Output of a DFT surrogate for real and hypothetical materials (not simulated directly)

ML-r2SCAN+rVV10 and r2SCAN predicts that CdZn4S5 (P3m1) has a largest squared electromechanical coupling factor for thickness-shear vibration of 1.7 %.